# Machine-learning estimates for materials that may not exist (not calculations)

We ran ML-r2SCAN+rVV10 on Ba2Be3Cd5Si10As20 (space group I-4, no. 82) and found that its r2SCAN-BTE orientationally averaged lattice thermal conductivity at 300 K in the isotopically pure limit is 3.0 W/m-K.
We ran ML-r²SCAN on MgCaO2 (space group Pna2_1, no. 33) (temperature: 300) and found that its r2SCAN-BTE orientationally averaged lattice thermal conductivity at 300 K in the isotopically pure limit is 14 W/m-K.
We ran ML-r2SCAN+rVV10 on K4FeTe3 (space group Cc) and found that its r2SCAN-BTE orientationally averaged lattice thermal conductivity at 300 K in the isotopically pure limit is 0.5 W/m-K.
When Y2Sc2Al5PO16 (space group Pma2, no. 28) (temperature: 300) is calculated with ML-r²SCAN, the r2SCAN-BTE orientationally averaged lattice thermal conductivity at 300 K in the isotopically pure limit is 6 W/m-K.
We ran ML-r2SCAN+rVV10 on CaHg2ZnS4 (space group I-42m, no. 121) (at a temperature of 300 K) and found that its κL (isotopically pure) is 0.7 W/m-K.
When Sc5Te8As5Se2 (space group P3m1, no. 156) (at a temperature of 300 K) is calculated with ML-r2SCAN+rVV10, the κL (isotopically pure) is 2.4 W/m-K.
We ran ML-r²SCAN on AlCaBO4 (space group Cmc2_1, no. 36) (at a temperature of 300 K) and found that its κL (isotopically pure) is 8 W/m-K.
When Na5Bi4Si4O16F (space group I-4, no. 82) (at a temperature of 300 K) is calculated with ML-r²SCAN, the κL (isotopically pure) is 1.1 W/m-K.
When CaMg2AsP (space group P3m1) (at 300 K) is calculated with ML-r²SCAN, the κL (isotopically pure) is 6 W/m-K.
When tantalum dioxyfluoride (space group C2/c, no. 15) (at a temperature of 300 K) is calculated with ML-r2SCAN+U, the κL (isotopically pure) is 7 W/m-K.
When molybdenum trioxide (space group Aea2, no. 41) (at a temperature of 300 K) is calculated with ML-r²SCAN, the κL (isotopically pure) is 5 W/m-K.
We ran ML-r²SCAN on NaGe3ScTe5 (space group Cm) (temperature: 300) and found that its r2SCAN-BTE orientationally averaged lattice thermal conductivity at 300 K in the isotopically pure limit is 0.8 W/m-K.
When Na6Hf2O7 (space group P-1) is calculated with ML-r²SCAN, the r2SCAN-BTE orientationally averaged lattice thermal conductivity at 300 K in the isotopically pure limit is 4 W/m-K.
When manganese(II) metaphosphate (space group C2/c, no. 15) (at a temperature of 300 K) is calculated with ML-r2SCAN+U, the κL (isotopically pure) is 2.2 W/m-K.
When RuS2 (space group Pnnm) (at 300 K) is calculated with ML-r²SCAN, the κL (isotopically pure) is 42 W/m-K.
When Rb6H4Se (space group Cmcm, no. 63) (temperature: 300) is calculated with ML-r2SCAN+rVV10, the r2SCAN-BTE orientationally averaged lattice thermal conductivity at 300 K in the isotopically pure limit is 0.8 W/m-K.
When Fe2Si2O7 (space group Pm, no. 6) (at a temperature of 300 K) is calculated with ML-r2SCAN+U, the κL (isotopically pure) is 7 W/m-K.
When SrCoOsO6 (space group P312, no. 149) (at a temperature of 300 K) is calculated with ML-r2SCAN+U, the κL (isotopically pure) is 6 W/m-K.
When GdCrNiWO7 (space group Pnma, no. 62) (at a temperature of 300 K) is calculated with ML-r2SCAN+U, the κL (isotopically pure) is 5 W/m-K.
We ran ML-r2SCAN+rVV10 on ZrSnTe4 (space group R-3, no. 148) and found that its r2SCAN-BTE orientationally averaged lattice thermal conductivity at 300 K in the isotopically pure limit is 1.8 W/m-K.
We ran ML-r2SCAN+rVV10 on K2YP2S7 (space group C2, no. 5) (at a temperature of 300 K) and found that its κL (isotopically pure) is 0.6 W/m-K.
When Sr11Re4O24 (space group I4_1/a, no. 88) (at a temperature of 300 K) is calculated with ML-r²SCAN, the κL (isotopically pure) is 1.4 W/m-K.
We ran ML-r2SCAN+U on Mg2Al2V7O18 (space group R3m, no. 160) (at a temperature of 300 K) and found that its κL (isotopically pure) is 10 W/m-K.
When RbAsSeS5 (space group Pmn2_1, no. 31) is calculated with ML-r²SCAN, the r2SCAN-BTE orientationally averaged lattice thermal conductivity at 300 K in the isotopically pure limit is 0.4 W/m-K.
We ran ML-r²SCAN on Ca2LaCu2GaO7 (space group Ima2, no. 46) (temperature: 300) and found that its r2SCAN-BTE orientationally averaged lattice thermal conductivity at 300 K in the isotopically pure limit is 2.7 W/m-K.
When LiBe4P3 (space group P4_2/mmc, no. 131) (at a temperature of 300 K) is calculated with ML-r²SCAN, the κL (isotopically pure) is 10 W/m-K.
We ran ML-r²SCAN on Li2FSiAs3S (space group Cm) and found that its r2SCAN-BTE orientationally averaged lattice thermal conductivity at 300 K in the isotopically pure limit is 5 W/m-K.
When FrV2SbO8 (space group P-3, no. 147) is calculated with ML-r2SCAN+D4, the r2SCAN-BTE orientationally averaged lattice thermal conductivity at 300 K in the isotopically pure limit is 1.5 W/m-K.
We ran ML-r2SCAN+rVV10 on Mg2AsBr (space group R-3m, no. 166) and found that its r2SCAN-BTE orientationally averaged lattice thermal conductivity at 300 K in the isotopically pure limit is 2.2 W/m-K.
We ran ML-r²SCAN on Cs2SnSi3P6 (space group C2/c, no. 15) (temperature: 300) and found that its r2SCAN-BTE orientationally averaged lattice thermal conductivity at 300 K in the isotopically pure limit is 1.7 W/m-K.
We ran ML-r²SCAN on AgZr2TeO8 (space group C2, no. 5) (at a temperature of 300 K) and found that its κL (isotopically pure) is 5 W/m-K.
When CsAlTe3 (space group P1) is calculated with ML-r2SCAN+rVV10, the r2SCAN-BTE orientationally averaged lattice thermal conductivity at 300 K in the isotopically pure limit is 0.4 W/m-K.